Predictions of a model fitted to DFT for materials that may not exist.

| crystal | space group | case | functional | remark | result |
|---|---|---|---|---|---|
| Sc | Fm-3m | dilute Ga solute | ML-r2SCAN | - | enthalpy of solution from the pure element -1.29 eV |
| 2L-AsTeO4(OF) | - | - | ML-r2SCAN+rVV10 | this method failed a lab check | work of separation 0.448 J m⁻² |